ML estimates for real and hypothetical materials:

According to ML-r²SCAN+U, Li2Ga2VO5 (space group R3m) has a G of 74 GPa.
At the ML-r2SCAN level, a-SiO2/(Dy,Po)Ox/a-HfO2 (Dy:Po = 50:50 in the interlayer) (remark: a learned potential made the glass; this method failed a lab check; the HfO2 is largely crystalline) shows a change in threshold voltage of -0.721 V.
At the ML-HSE06, on the structure from r²SCAN+U level, BaO3Zn2 (space group Immm) shows a high-frequency dielectric constant of 4.09.
According to ML-HSE06, the (0 0 1) face of GaN6Ta3 (space group P1) (from the bulk band edges) has an ionization potential of 6.15 eV.
At the ML-r²SCAN+rVV10 level, Ti5Zr4N10 (space group C2/m) shows a formation enthalpy of -1.92 eV atom⁻¹.
According to ML-r²SCAN+rVV10 with HSE06 band edges, a film of K(110) on Si2N2O(010) has an n-SBH of 3.13 eV.
At the ML-r²SCAN+rVV10 level, GaInMg3Te6Tl2 (space group Pc) shows a formation enthalpy of -0.66 eV atom⁻¹.
According to ML-r2SCAN, FeHoMn2Sc2 (space group Cmcm) has a formation enthalpy of -0.01 eV atom⁻¹.
According to ML-r²SCAN+rVV10, Cr2HgMn2Se6 (space group Pmc21) has a predicted bandgap of 0.00 eV.
According to ML-r²SCAN with HSE06 band edges, substitutional Sn on the Cu site in monoclinic Cu3S3Sb (at the chemical potential limit most favorable to the defect) (remark: further charges may be stable) has a formation energy (EF = Eg/2) of 1.54 eV.
According to ML-r²SCAN+rVV10, Mg3OTe2 (space group Cc) has an average lattice thermal conductivity κL at 300 K without isotope scattering (Boltzmann transport equation, r2SCAN) of 4.9 W/mK.
At the ML-r2SCAN level, platinum dissolved at low concentration in niobium (space group Im-3m) shows a solution energy referenced to the solute's elemental chemical potential of -1.91 eV.